Estimated by a model fitted to DFT

{"formula": "W₂C(010) [Pbcn]/MgF₂(101) [P4₂/mnm] junction", "xc": "ML-r2SCAN+rVV10", "remark": "this method failed a lab check: work of separation", "work of separation [J/m²]": 0.97}
{"formula": "MoO₂(001) [P4₂/mnm]/YIr₂(100) [Fd-3m] junction", "xc": "ML-r2SCAN+rVV10", "work of separation [J/m²]": 2.33}
{"formula": "Hf₅Te₄(110) [I4/m]/Pd₃B(001) [Pnma] junction", "xc": "ML-r2SCAN+rVV10", "work of separation [J/m²]": 2}
{"formula": "HfN(100) [Fm-3m]/TaON(100) [P2₁/c] junction", "xc": "ML-r2SCAN+rVV10", "remark": "this method failed a lab check: work of separation", "work of separation [J/m²]": 2.48}
{"formula": "Cmm2 V2MoO8(010) on R3m InSe(0001)", "xc": "ML-r2SCAN+rVV10", "work of separation [J/m²]": 0.27}
{"formula": "Sr(001)–PdCoO₂(01−12) interface", "xc": "ML-r2SCAN+rVV10", "remark": "this method has passed no lab check, and failed one on pairs that react", "work of separation [J/m²]": 2.1}
{"formula": "YSi₂(10-10) [P6/mmm]/ScB₂(10-11) [P6/mmm] junction", "xc": "ML-r2SCAN+rVV10", "work of separation [J/m²]": 2.62}
{"formula": "Lu₂Si₂O₇(110) [C2/m]/LiC(101) [Immm] junction", "xc": "ML-r2SCAN+rVV10", "work of separation [J/m²]": 0.83}
{"formula": "TiRu(110) [Pm-3m]/YRh₂(110) [Fd-3m] junction", "xc": "ML-r2SCAN+rVV10", "work of separation [J/m²]": 4.16}
{"formula": "In(110) [I4/mmm]/LaBO₃(101) [Pnma] junction", "xc": "ML-r2SCAN+rVV10", "remark": "this method failed a lab check: work of separation", "work of separation [J/m²]": 0.46}
{"formula": "Pm-3m MgPd(110) on I4/mcm Zr2Ni(101)", "xc": "ML-r2SCAN+rVV10", "work of separation [J/m²]": 2.81}
{"formula": "P21/c LaVO4(001) on C2/c LuNbO4(22-1)", "xc": "ML-r2SCAN+rVV10", "work of separation [J/m²]": 1.28}
{"formula": "LuPO₄(110) [I4₁/amd]/SnO₂(101) [P4₂/mnm] junction", "xc": "ML-r2SCAN+rVV10", "work of separation [J/m²]": 0.97}
{"formula": "PrCuS₂(001) [P2₁/c]/GeTe(111) [Fm-3m] junction", "xc": "ML-r2SCAN+rVV10", "work of separation [J/m²]": 0.56}
{"formula": "TiN(100) [Fm-3m]/Bi(0001) [R-3m] junction", "xc": "ML-r2SCAN+rVV10", "work of separation [J/m²]": 0.62}
{"formula": "CaMg₂Sb₂(0001) [P-3m1]/ZrO₂(111) [Fm-3m] junction", "xc": "ML-r2SCAN+rVV10", "work of separation [J/m²]": 0.8}